# Machine-learning estimates for real and hypothetical materials (not calculations)

BiZr3O (space group Pm-3m)
functional: ML-r²SCAN
phonon-limited resistivity at 300 K: 62 μΩ cm

Sc₄Rh₅Cu (space group P4/mmm), (001)-oriented surface
functional: ML-RPBE
adsorption energy of N by RPBE: -0.88 eV

a-Si₀.₇La₀.₃O₁.₅₉N₀.₁₈/4H-SiC stack
functional: ML-r²SCAN with hybrid band edges
remark: a learned potential made the glass; this method failed a lab check
electron barrier: 2.17 eV

Cd0.0625Mg0.9375Te/Cd0.1875Mg0.8125Se0.1875Te0.8125 on CdTe(110)
functional: ML-HSE06 with spin–orbit coupling
remark: this method failed a lab check
electron barrier from the first layer into the second: -0.40 eV

SrSb₂Te₄ (space group I4/mmm)
functional: ML-r²SCAN+rVV10
formation energy: -0.55 eV/atom

In₀.₃₇₅Ga₀.₆₂₅As₀.₈₇₅Sb₀.₁₂₅/InGaAs (In content 56.25%) interface, (110) orientation, at the in-plane lattice constant of InP
functional: ML-HSE06 with spin–orbit coupling
remark: this method failed a lab check
electron barrier from the first layer into the second: -0.04 eV

MnF₃ (space group Pbam)
functional: ML-r²SCAN+U
mean electron effective mass: 1.73 m_e

ZnGeP₂(110) [I4̄2d] on a MoSe₂(0001) [P6₃/mmc] substrate
functional: ML-r²SCAN+rVV10 with HSE06 band edges
valence offset (film less substrate): -0.27 eV

HgBeSe2 (space group Pna21), Co on Hg's site, in the growth that favours it most
functional: ML-r²SCAN with HSE06 band edges
remark: further charges may be stable
formation energy with Fermi level in mid gap: 0.24 eV

non-crystalline Ge₃₆Sb₇Te₅₇
functional: ML-r²SCAN+rVV10
remark: a learned potential made the glass
Young's modulus: 25.2 GPa

NiRuAl₂ (space group P4/mmm), (001)-oriented surface
functional: ML-r²SCAN
work function: 4.18 eV

Ti₄Mn₂B₆Te₃ (space group I4/m)
functional: ML-GGA-PBEsol
formation energy: -0.67 eV/atom

KTa₂S₆ (space group P3̄1m)
functional: ML-r²SCAN+D4
shear modulus: 11.5 GPa

Li₃InO₃ (space group R3̄c), (011̄2)-oriented surface, from the bulk band edges
functional: ML-r²SCAN+rVV10
ionization energy: 5.33 eV

non-crystalline As₂₉Ge₉Se₆₂
functional: ML-r²SCAN+D3
remark: a learned potential made the glass
formation energy: -0.07 eV/atom

SrSiN₂ (space group P2₁/c), Hᵢ, in the growth that favours it most
functional: ML-r²SCAN with HSE06 band edges
remark: further charges may be stable
formation energy with Fermi level in mid gap: 1.50 eV